These calculated values have been blurred a little, so none is exact.

Next is crystalline Ta3MoN4 on amorphous Al2O3, with 4.5 interfacial O atoms per nm² (remark: a learned potential made the glass), where approximate r2SCAN puts the unrelaxed work of separation at about 3.3 J/m².
Note that the approximate r²SCAN+rVV10 interfacial work of separation for tetragonal CdZnTe2 (100) [zincblende (110)] on top of monoclinic PbTi3O7 (100) is 0.30 J/m².
According to approximate HSE06, the E_bind for neutral pair from neutral constituents (positive if bound) for C on P's site next to C on P's site in zinc-blende InP (F-43m) (remark: the host may rearrange around C_P–C_P(0)) equals 1.30 eV.
Modelling Sb in place of As at the interface of AlAs on GaAs(001) (0.78×10¹⁴ per cm²) with approximate r2SCAN, one finds that the shift of the VBO and CBO (AlAs − GaAs) is 0.0 eV.
The approximate r²SCAN with HSE06 band edges Schottky barrier height for holes for a film of Mo3Ge on GaN (10-10) (remark: this method failed its lab check) is 2.51 eV.
We report the approximate r2SCAN migration barrier within the (0 0 1) plane for K diffusing interstitially in GaN (singly positive) as about 1.13 eV.
Our approximate r2SCAN estimate of the trap level Et − Ev (2+/1+) for a complex of a H interstitial defect and an O self-interstitial in alpha-Al2O3 is about -0.05 eV.
We report the approximate r2SCAN migration barrier within the (0 0 1) plane for Ar diffusing interstitially in rhombohedral FOY (net charge 0) as about 0.91 eV.
With approximate r2SCAN, the 3D migration barrier for Sc migration by the vacancy mechanism in MgO (Fm-3m, rock-salt, on Mg's site, paired with a vacancy of Mg, charge -1) is 3.09 eV.
The value we adopt for the approximate r2SCAN ΔE_seg (bulk Si → interface) of arsenic occupying the silicon site at the interface of GaP grown on (001)-oriented silicon (1.69 × 10¹⁴ atoms per square centimeter) is -0.1 eV.
For a complex of a Hf substitutional on Al and a Hf substitutional on Al in AlN, we find the approximate r2SCAN trap level Et − Ev (2+/1+) to be 3.2 eV.
Using approximate HSE06, we find that the E_bind for neutral pair from neutral constituents (positive if bound) for a complex of a Li substitutional on Zn and a N substitutional on O in GaInO4Zn (P2/m, ordered alloy) is 0.14 eV.
If approximate HSE06 + spin-orbit coupling is used for substitutional In on Si site 1 of plane 3, with 4 Si nearest neighbors, in sample 11 of an amorphous Ti0.50Si0.50 contact to Si, the resulting electron barrier height shift is 0.21 eV.
In this work, the valence band step from BeSiN2 to HfO2 for P21/c HfO2(10-1) on Pna21 BeSiN2(010) at the approximate r²SCAN+rVV10 with HSE06 band edges level is -0.91 eV.
Within approximate HSE06, the metastable trap depth Ec − Et (2+/1+) for a complex of a C substitutional on O and a H interstitial defect in β-Ga2O3 (C2/m) comes to 2.45 eV.
